Surrogate-model predictions for real and hypothetical materials (not first-principles results)

Crystal & Theory & Remark & Work of interfacial separation [J m-2] \\
\hline
rhombohedral Ba$_3$W$_2$O$_9$(01-12)/fcc Cu(110) & ML-r2SCAN+rVV10 & this method failed a lab check & 1.0 \\
orthorhombic MoP$_2$(111)/cubic TiN(100) & ML-r2SCAN+rVV10 & this method failed a lab check & 1.6 \\
Fm-3m HfC(100) on C2/m Al2O3(100) & ML-r2SCAN+rVV10 & this method failed a lab check & 0.8 \\
cubic RuAl(111)/hexagonal BN(0001) & ML-r2SCAN+rVV10 & this method failed a lab check & 0.7 \\